Neural-network predictions for known or invented materials

We ran ML-r²SCAN on a neutral missing nitrogen atom (VN) in YZr4N6 (space group Cmcm, #63) and found that its M_tot(with vacancy) − M_tot(pristine) is 0.000 Bohr magnetons.